Estimated by a model fitted to DFT

Q: What does ML-predicted r²SCAN+rVV10 give for Fm-3m Ag(111) on R-3 ZnTiO3(10-14) (remark: this method failed a lab check: work of separation)?
A: The work of separation is 0.7 J/m².

Q: What does ML-predicted r²SCAN+rVV10 give for V₈N(100) on Ti₅Si₄(001)?
A: The work of separation is 4.5 J/m².

Task: estimate the ML-predicted r²SCAN+rVV10 result for Ti₅Al₂C₃(0001) on rubidium trisulfide (110) (remark: this method failed a lab check: work of separation).
Answer: work of separation 1.9 J/m²

Task: estimate the ML-predicted r²SCAN+rVV10 result for Pm-3m SmRh(111) on P63/mmc Ti2InN(0001).
Answer: work of separation 3.9 J/m²

Task: estimate the ML-predicted r²SCAN+rVV10 result for LiTl(110) on strontium indate (001) (remark: this method failed a lab check: work of separation).
Answer: work of separation 1.3 J/m²

Q: What does ML-predicted r²SCAN+rVV10 give for P-3m1 Ta2C(10-10) on P-62m TaN(11-20)?
A: The work of separation is 4.5 J/m².

Task: estimate the ML-predicted r²SCAN+rVV10 result for dicobalt silicide (100) on silver(III) oxide (010) (remark: this method failed a lab check: work of separation).
Answer: work of separation 5.5 J/m²

Task: estimate the ML-predicted r²SCAN+rVV10 result for I-43d Cu15Si4(100) on I4/mmm In(110).
Answer: work of separation 1.9 J/m²

Q: What does ML-predicted r²SCAN+rVV10 give for Ru₅Si₃(100) on AgScSe₂(10-12) (remark: this method failed a lab check: work of separation)?
A: The work of separation is 2.4 J/m².

Q: What does ML-predicted r²SCAN+rVV10 give for Ir₂Si(100) on NbPd₃(101)?
A: The work of separation is 5.6 J/m².

Q: What does ML-predicted r²SCAN+rVV10 give for Zr₃AlN(001) on cadmium fluoride (111) (remark: this method failed a lab check: work of separation)?
A: The work of separation is 2.2 J/m².

Task: estimate the ML-predicted r²SCAN+rVV10 result for Pnma CoB(110) on Pnma SnS(100) (remark: this method failed a lab check: work of separation).
Answer: work of separation 1.4 J/m²

Task: estimate the ML-predicted r²SCAN+rVV10 result for R-3m Bi(01-15) on Fm-3m LaH2(110).
Answer: work of separation 1.2 J/m²

Q: What does ML-predicted r²SCAN+rVV10 give for niobium-tin(100) on gold(111)?
A: The work of separation is 3.2 J/m².

Task: estimate the ML-predicted r²SCAN+rVV10 result for dititanium oxide (0001) on Pt₂B(0001).
Answer: work of separation 6 J/m²

Q: What does ML-predicted r²SCAN+rVV10 give for Ti₂GaN(0001) on aluminum arsenate (0001) (remark: this method failed a lab check: work of separation)?
A: The work of separation is 4.8 J/m².